Estimated by a model fitted to DFT

crystal & theory & remark & ideal work of separation [J m⁻²] \\
\hline
Im$\bar{3}$m Ir$_{3}$Ge$_{7}$(100)/F$\bar{4}$3m ScPtSb(100) interface & surrogate r²SCAN+rVV10 & this method failed a lab check: work of separation & 2.17 \\
P6/mmm La$_{10}$Si$_{8}$O$_{3}$(10$\bar{1}$0)/P4$_{2}$/mnm MgF$_{2}$(101) interface & surrogate r²SCAN+rVV10 & this method failed a lab check: work of separation & 0.93 \\